Predictions of a model fitted to DFT for possibly hypothetical materials (not calculations).

According to ML-r²SCAN, Ca2Pt4InAs3 (P-4m2) has a bulk resistivity × electron mean free path of 14.6 ×10⁻¹⁶ Ω m².

According to ML-r2SCAN+rVV10 with HSE06 band edges, interstitial H in Ba2CaAl2P4 (C2/m) (in the growth that favours it most) (remark: further charges may be stable) has a defect formation energy of the -1 charge state for EF at the valence band edge of 2.25 eV.

According to ML-r²SCAN, Sr₂Cu₄BiAs₃ (P4̄m2) has an elastic constant C66 of 31.2 GPa.

At the ML-r²SCAN level, La3Ru2Sn7 (Cmmm) shows a solar absorptance αs (opaque) of 46.0 %.

At the ML-r²SCAN level, Ti₆Pb₂O (P3̄m1) shows a lowest bare plasma energy over all polarisations of 1.83 eV.

According to ML-r2SCAN+rVV10, ordered GaSb₀.₇₅P₀.₂₅ (P4̄3m) has a phonon free energy Fph(100 K) of 26.0 meV per atom.

According to ML-r²SCAN, TeLaNi₁₀ (Pmmm) has an avg. Im ε_inter for λ from 800 to 2500 nm of 50.3.

At the ML-r²SCAN level, LaHfAuAs₃ (P2₁/m) shows an interband ε2 at 1.5 eV of 12.6.